Machine-learning estimates, not calculations

ML-estimated r²SCAN+rVV10 predicts that Pm-3m LaCd(110) on Cmcm ScGe2(021) has a work of separation of 2.37 J/m².

ML-estimated r²SCAN+rVV10 predicts that cubic LaRu₂(110) on top of cubic ScB₁₂(110) has a work of separation of 5.07 J/m².

ML-estimated r²SCAN+rVV10 gives Pnma Nb2C(100) on Pm-3m YB6(110) a work of separation of 3.44 J/m².

ML-estimated r²SCAN+rVV10 predicts that Pm-3m MgAg(110) on Imm2 SrSi6N8(010) (remark: this method failed a lab check: work of separation) has a work of separation of 1.8 J/m².